Surrogate-model predictions

alpha-Al2O3 [R-3c], Zn_Al-Mn_i complex / ML-predicted HSE06 (remark: shallow levels aren't counted) / CBM-referenced depth of ε(+1/0) 4.13 eV
ZB GaAs, pair made of a vanadium interstitial defect and antisite As on the Ga sublattice / ML-estimated DFT-HSE06 (remark: shallow levels aren't counted) / (+1/0) donor level below the conduction band 0.23 eV
bulk hexagonal BN, extra, interstitial carbon atom next to a lithium interstitial / ML-estimated HSE06 (remark: shallow levels aren't counted) / +2/+1 transition level relative to the CBM (downward) 5.17 eV
quartz-type GeO2, Fe replacing a Ge atom paired with Y replacing a Ge atom / ML-HSE06 (remark: shallow levels aren't counted) / E_C − ε(0/-1) 3.27 eV
4H-SiC, first-neighbour pair formed by Cu substituting for C and one Co atom in an interstitial position / ML-estimated HSE06 (remark: shallow levels aren't counted) / transition level below conduction band (+1/0) 2.17 eV
Si2N2O [Cmc21], nearest-neighbour pair of a single Be interstitial and the V_Si defect / ML-HSE06 (remark: shallow levels aren't counted) / E_C − ε(+1/0) 5.07 eV
2H-WS2 [P63/mmc], first-neighbour pair formed by Mg at a site normally held by W and a vacant W site / ML-estimated HSE06 (remark: shallow levels aren't counted) / charge transition level (0/-1) below the conduction band minimum 1.13 eV
bixbyite In2O3 [Ia-3], lithium at an indium site next to a P_In substitution / surrogate HSE06 (remark: shallow levels aren't counted) / distance of the +2/+1 level below the conduction band 1.97 eV
wurtzite AlN, Fe on Al's site next to Na on Al's site / ML-HSE06 (remark: shallow levels aren't counted) / CBM-referenced depth of ε(-1/-2) 3.69 eV